{"formula": "glassy SiO2-TiO2 (44 mol% TiO2, balance SiO2)", "xc": "ML-r2SCAN with HSE06's shift", "remark": "a learned potential made the glass; this method failed a lab check", "estimated Tauc bandgap Eg [eV]": 4.6}
{"formula": "glassy S55Sn39Ge6", "xc": "ML-r2SCAN with HSE06's shift", "remark": "a learned potential made the glass; this method failed a lab check", "estimated Tauc bandgap Eg [eV]": 1.3}
{"formula": "amorphous Al51Te40N9 oxynitride with 27% N", "xc": "ML-r2SCAN with HSE06's shift", "remark": "a learned potential made the glass; this method failed a lab check", "estimated Tauc bandgap Eg [eV]": 3.3}
{"formula": "amorphous Ga90Zr10 oxide", "xc": "ML-r2SCAN with HSE06's shift", "remark": "a learned potential made the glass; this method failed a lab check", "estimated Tauc bandgap Eg [eV]": 3.7}
{"formula": "glassy Ta2O5-SiO2-Al2O3 (40.9 mol% Ta2O5 and 10.6 mol% Al2O3, balance SiO2)", "xc": "ML-r2SCAN with HSE06's shift", "remark": "a learned potential made the glass; this method failed a lab check", "estimated Tauc bandgap Eg [eV]": 5.0}
{"formula": "glassy Nb2O5-ZrO2-HfO2 (40.6 mol% ZrO2 and 14.5 mol% HfO2, balance Nb2O5)", "xc": "ML-r2SCAN with HSE06's shift", "remark": "a learned potential made the glass; this method failed a lab check", "estimated Tauc bandgap Eg [eV]": 4.3}
{"formula": "glassy ZrO2-doped Al2O3 (7.7 mol% ZrO2)", "xc": "ML-r2SCAN with HSE06's shift", "remark": "a learned potential made the glass; this method failed a lab check", "estimated Tauc bandgap Eg [eV]": 5.7}
{"formula": "amorphous La34Ta33Nb33 oxide", "xc": "ML-r2SCAN with HSE06's shift", "remark": "a learned potential made the glass; this method failed a lab check", "estimated Tauc bandgap Eg [eV]": 4.6}
{"formula": "glassy HfO2-P2O5-La2O3 (21.8 mol% P2O5 and 19 mol% La2O3, balance HfO2)", "xc": "ML-r2SCAN with HSE06's shift", "remark": "a learned potential made the glass; this method failed a lab check", "estimated Tauc bandgap Eg [eV]": 6.0}
{"formula": "glassy Te47Se29Al24", "xc": "ML-r2SCAN with HSE06's shift", "remark": "a learned potential made the glass; this method failed a lab check", "estimated Tauc bandgap Eg [eV]": 0.9}
{"formula": "glassy La2O3/Sc2O3-doped HfO2 (11.9 mol% La2O3 and 7.1 mol% Sc2O3)", "xc": "ML-r2SCAN with HSE06's shift", "remark": "a learned potential made the glass; this method failed a lab check", "estimated Tauc bandgap Eg [eV]": 5.5}
{"formula": "amorphous Hf63Lu26Sc11 oxide", "xc": "ML-r2SCAN with HSE06's shift", "remark": "a learned potential made the glass; this method failed a lab check", "estimated Tauc bandgap Eg [eV]": 5.5}